# Output of a DFT surrogate

ML-r2SCAN shifted to the HSE06 gap predicts that Ag3Li(CO3)2 (C2/m) has an estimated optical absorption onset relative to E_g of 1.022 eV. ML-r2SCAN+U shifted to the HSE06 gap gives O6PaPd2Tl3 (#10) an estimated optical absorption onset relative to E_g of 0.540 eV. ML-r2SCAN shifted to the HSE06 gap predicts that Na2Sr3ZrS6 (C2/m) has an estimated optical absorption onset relative to E_g of 0.361 eV. ML-r2SCAN shifted to the HSE06 gap gives F6NaRh (#148) an estimated optical absorption onset relative to E_g of 0.011 eV. ML-r2SCAN+rVV10 shifted to the HSE06 gap gives KNaSe (#129) an estimated optical absorption onset relative to E_g of 0.049 eV. ML-r2SCAN shifted to the HSE06 gap gives AgAlF6Zn (#163) an estimated optical absorption onset relative to E_g of 0.879 eV. ML-r2SCAN+rVV10 shifted to the HSE06 gap predicts that Mo3NaPoS11 (#174) has an estimated optical absorption onset relative to E_g of 0.188 eV. ML-r2SCAN+rVV10 shifted to the HSE06 gap predicts that ordered Y2Se0.5S2.5 (#71) has an estimated optical absorption onset relative to E_g of 1.069 eV. ML-r2SCAN+U shifted to the HSE06 gap gives Li2InCoO4 (I-42m) an estimated optical absorption onset relative to E_g of 0.132 eV. ML-r2SCAN+U shifted to the HSE06 gap gives CrHfO6Sn (#163) an estimated optical absorption onset relative to E_g of 0.129 eV. ML-r2SCAN+rVV10 shifted to the HSE06 gap predicts that ordered Cs0.25Rb0.75Br (#1) has an estimated optical absorption onset relative to E_g of 0.030 eV. ML-r2SCAN shifted to the HSE06 gap predicts that Ag2Cd2AlV3O12 (Cc) has an estimated optical absorption onset relative to E_g of 0.089 eV.